Machine-learning estimates, not calculations

{"compound": "I4/mcm Nb5Ge3(110) on I4/mcm Mo5Ge3(110)", "method": "estimated r2SCAN+rVV10", "work of separation per unit area [J m-2]": 4.69}
{"compound": "ZrNi3(0001) [P63/mmc] on top of Ba2PdF6(100) [Cmce]", "method": "estimated r2SCAN+rVV10", "remark": "this method failed a lab check: work of separation", "work of separation per unit area [J m-2]": 1.6}
{"compound": "Pd7Se4(110) [P21212] on top of CuInS2(101) [I-42d]", "method": "estimated r2SCAN+rVV10", "remark": "this method failed a lab check: work of separation", "work of separation per unit area [J m-2]": 1.37}
{"compound": "CsCl(100) [Pm-3m] on top of Ca2SnO4(010) [Pbam]", "method": "estimated r2SCAN+rVV10", "work of separation per unit area [J m-2]": 0.65}
{"compound": "Ni(001) on top of NaTaO3(001)", "method": "estimated r2SCAN+rVV10", "remark": "this method failed a lab check: a work of adhesion's change between two substrates", "interface separation energy [J m-2]": 1.37}
{"compound": "W2C(101) [Pbcn] on top of Ti2C(111) [Fd-3m]", "method": "estimated r2SCAN+rVV10", "work of separation per unit area [J m-2]": 5.07}
{"compound": "TmMg(100) [Pm-3m] on top of MgAu(100) [Pm-3m]", "method": "estimated r2SCAN+rVV10", "work of separation per unit area [J m-2]": 2.97}
{"compound": "Pt3Sn(111) on N-ended MoN(11−20) (δ-MoN structure)", "method": "estimated r2SCAN+rVV10", "remark": "this method has passed no lab check, and failed one on pairs that react", "interface separation energy [J m-2]": 1.36}
{"compound": "Ru(10-10) [P63/mmc] on top of LiRhO2(10-14) [R-3m]", "method": "estimated r2SCAN+rVV10", "remark": "this method failed a lab check: work of separation", "work of separation per unit area [J m-2]": 2.8}
{"compound": "PtSn2(110) [Fm-3m] on top of NdScO3(100) [Pnma]", "method": "estimated r2SCAN+rVV10", "remark": "this method failed a lab check: work of separation", "work of separation per unit area [J m-2]": 0.84}
{"compound": "Pm-3m Ni3Si(100) on P63/mmc Pt2B(0001)", "method": "estimated r2SCAN+rVV10", "work of separation per unit area [J m-2]": 4.57}
{"compound": "CaO2(001) [I4/mmm] on top of OsSi(110) [P213]", "method": "estimated r2SCAN+rVV10", "work of separation per unit area [J m-2]": 4.46}